Machine-learning estimates, not calculations

zircon, ZrSiO4, La at a site normally held by Zr immediately neighbouring the Ca-on-Si substitution | surrogate HSE06 (remark: shallow levels aren't counted) | thermodynamic charge transition level (0/-1) from the valence band: 1.04 eV
C [Fd-3m], Na_i interstitial beside a Sn_C substitution | estimated HSE06 (remark: shallow levels aren't counted) | ε(+1/-1) above the valence band maximum: 5.09 eV
ZrO2 [P21/c], migration of interstitial Sc, monoclinic, charge +3 | surrogate r2SCAN | migration barrier: 2.06 eV
wurtzite AlN [P63mc], vacancy of Al next to a vacancy of Al | ML-estimated HSE06 (remark: shallow levels aren't counted) | ε(0/-1) referenced to the valence band edge: 2.09 eV
InGaZnO4 [P2/m], Br in place of one O atom paired with a Li atom occupying a Zn site, an ordered alloy | surrogate HSE06 | fixed-charge binding energy (q = 0): 0.79 eV
tungstenite (WS2) [P63/mmc], 1NN complex of Be occupying one W site with Cl occupying one S site | ML-HSE06 | fixed-charge binding energy (q = -2): 2.25 eV
Hf0.5Zr0.5O2 in hafnia's polar orthorhombic form, with Hf and Zr in alternate (001) planes, As_Hf substitutional defect and a single Ti atom replacing Hf on neighbouring sites | estimated HSE06 | energy lowering upon pairing, As_Hf(+1) + Ti_Hf(0) → As_Hf–Ti_Hf(+1): 0.3 eV
α-quartz SiO2, nearest-neighbor pair of a Na_i interstitial and Y on the Si site | ML-HSE06 | defect-pair binding energy for Y_Si(-1) + Na_i(-1) → Y_Si–Na_i(-2): 0.2 eV
ZB InP, Ga_In-Sn_In pair | estimated HSE06 | pair binding energy (Ga_In(0) + Sn_In(+1) → Ga_In–Sn_In(+1)): 0 eV
4H-silicon carbide, complex of Cl substituting for C and vanadium substituting for C | ML-estimated HSE06 | association energy (positive if bound) for neutral defects: 1.08 eV
baddeleyite-type HfO2, nearest-neighbor pair of oxygen substituting for hafnium and iron in place of one hafnium atom | estimated HSE06 | defect-pair binding energy for Fe_Hf(-1) + O_Hf(-2) → Fe_Hf–O_Hf(-3): 0.22 eV
hafnon, HfSiO4, silicon vacancy beside a missing oxygen atom | estimated HSE06 | complex binding energy with E_F at the valence band's top: 2.53 eV
bixbyite In2O3, sulfur at an oxygen site beside silver at an indium site | ML-estimated HSE06 | binding energy of the neutral pair: 2.86 eV
α-Al2O3, F_O-Li_Al pair | ML-predicted HSE06 (remark: shallow levels aren't counted) | transition level above valence band (+2/+1): 0.31 eV
β-Ga2O3 [C2/m], Ag_Ga substitutional defect and one Ti atom in place of a host Ga atom side by side | ML-HSE06 (remark: shallow levels aren't counted) | 0/-1 ionization level above the VBM: 1.53 eV
wurtzite GaN, nearest-neighbor pair of Na substituting for Ga and C substituting for N | surrogate HSE06 | complex binding energy with E_F at the valence band's top: 4.97 eV